About these data: all values are estimated by a machine-learned model of the named method and are neither calculated nor measured. Some random noise has been added.

For the segregation energy (negative when the best interface site is more stable than a site inside the semiconductor) for the In_Si substitutional defect in the interfacial region of Ni3Ge/Si(110) (remark: an idealized interface), the estimated r2SCAN value is about -0.9 eV.
Result for the Au_i defect sitting between the Hf5Ge3 film and the Si(001) surface (remark: an idealized interface), estimated r2SCAN level, segregation energy (final minus initial energy as the dopant leaves the semiconductor interior for the best interface site): -3.3 eV.
For the Ni_i defect located at the Ge(001)/FeGe boundary (remark: an idealized interface), we find the estimated r2SCAN segregation energy (best interface site versus semiconductor bulk, negative values favour pile-up) to be -1.4 eV.
The dopant segregation energy (best interface site relative to the semiconductor interior, negative if the interface is preferred) obtained with estimated r2SCAN for the YSb/Ge(001) interface with interstitial Ti (remark: an idealized interface) is -1.7 eV.
Evaluating the segregation energy for a single S interstitial at the SiGe(110) face beneath a layer of Hf5Ge3 (remark: an idealized interface) with estimated r2SCAN gives -2.1 eV.
Result for As at a site normally held by Ge at the boundary between Ge(110) and a film of W2B (remark: an idealized interface), estimated r2SCAN level, segregation energy: about -1.30 eV.
Our estimated r2SCAN estimate of the best-site segregation energy for Te at a site normally held by Si at the junction of V (bcc) and SiGe(110) (remark: an idealized interface) is about -1.6 eV.
